Surrogate-model predictions

At the ML-predicted r2SCAN+rVV10 level, I4/m Nb5Te4(110) on Cmcm HfSi2(001) shows a work of separation per unit area of 1.75 J m⁻².

At the ML-predicted r2SCAN+rVV10 level, MgS(100) on a Cu2ZnSiS4(010) substrate shows a work of separation per unit area of 0.36 J m⁻².

According to ML-predicted r2SCAN+rVV10, ZnSe(100) on a KI(100) substrate has a work of separation per unit area of 0.3 J m⁻².

At the ML-predicted r2SCAN+rVV10 level, Na(100) on a BaSnO3(110) substrate (remark: this method failed a lab check: work of separation) shows a work of separation per unit area of 1.23 J m⁻².